Approximate values from a learned model for materials that may not exist:

Crystal	Symmetry	Case	Method	Remark	Result
PuC₁₀O₂N₂H₁₀Cl₄	P1̄, No. 2	-	ML-r2SCAN + SOC	-	k-linear conduction-band spin-splitting coefficient 0.000 eV Å
Lu₂₀Y₃La₉S₃₆O₁₂	C2/m, No. 12	T = 300 K	ML-r2SCAN meta-GGA	-	frequency at 50% cumulative lattice thermal conductivity 39 cm-1
ScAl7Te16O44	P1	-	ML-HSE06 hybrid DFT	-	estimated Eg^SOC 4.2 eV
hexagonal SrP(101̄0)/orthorhombic ScAlO₃(100) heterojunction	-	-	ML-r2SCAN+rVV10 with HSE06 band edges	-	conduction band step from ScAlO₃ to SrP -1.5 eV
Gd6MnCr4In2S18	P1	at 300 K	ML-r2SCAN meta-GGA	-	lattice thermal diffusivity (D_lat) 0.9 mm²/s
BaRu6P2	P4/mmm	-	ML-r2SCAN meta-GGA	-	total DOS at the Fermi energy 0.7 per eV per atom
HgRh5Ga2	I4/mmm	-	ML-r2SCAN meta-GGA	-	Re(ε) at 633 nm -8
orthorhombic Cu₃Sn(001) on top of orthorhombic InPO₄(112), fit 2	-	-	ML-r2SCAN+rVV10 with HSE06 band edges	this method failed a lab check	hole barrier height 3.2 eV